ML estimates (not first-principles results)

Within ML-r²SCAN, tin germanium zinc oxide glass (Ge/(Sn+Ge+Zn) = 0.23, Zn/(Sn+Ge+Zn) = 0.1) (remark: a learned potential made the glass) is found to have a dielectric constant κ (static) of 13.4.

amorphous Ti55N31Li14 oxide was studied in ML-r²SCAN (remark: a learned potential made the glass), where its dielectric constant κ (static) equals 20.9.

silicon hafnium aluminum oxide glass (Hf/(Si+Hf+Al) = 0.33, Al/(Si+Hf+Al) = 0.25) was studied in ML-r²SCAN (remark: a learned potential made the glass), where its dielectric constant κ (static) equals 8.5.

Within ML-r²SCAN, amorphous Mo80Sn20 oxynitride with 66% N (remark: a learned potential made the glass) is found to have a dielectric constant κ (static) of 22.7.

Within ML-r²SCAN, amorphous Si70Ga30 oxide (remark: a learned potential made the glass) is found to have a dielectric constant κ (static) of 5.14.

niobium zirconium strontium silicon oxide glass (Zr/(Nb+Zr+Sr+Si) = 0.25, Sr/(Nb+Zr+Sr+Si) = 0.07, Si/(Nb+Zr+Sr+Si) = 0.05) was studied in ML-r²SCAN (remark: a learned potential made the glass), where its dielectric constant κ (static) equals 20.8.

Within ML-r²SCAN, W-O glass (5 at.% O, balance W, mass density 2.376 g cm⁻³) (remark: a learned potential made the glass) is found to have a dielectric constant κ (static) of 16.9.

amorphous N48Si52 at 2.624 g/cm³ was studied in ML-r²SCAN (remark: a learned potential made the glass), where its dielectric constant κ (static) equals 9.8.